Surrogate-model predictions

Mg on Zr's site next to interstitial N in monoclinic ZrO2 was studied in estimated HSE06, where its fixed-charge binding energy (q = 0) equals 1.89 eV.